ML estimates for possibly hypothetical materials (not simulated directly).

crystal & space group & theory & remark & result \\
\hline
C$_{13}$H$_9$BrF$_5$N & Pc & ML-DFT (r2SCAN) & - & mean lattice thermal conductivity with one isotope of each element at 300 K by the Boltzmann equation in r2SCAN 1.05 W/(m K) \\
single-layer WSSe (Se side down)/Mg(10-10) & - & ML-r2SCAN+rVV10 with HSE06 band edges & this method failed a lab check & electron barrier 0.60 eV \\
PbBiO2Cl & Cmcm & ML-DFT (r2SCAN) & - & electronic permittivity by r2SCAN 5.17 \\
KNaTiF$_6$ & F-43m & ML-DFT (r2SCAN) & - & shear modulus 13.3 GPa \\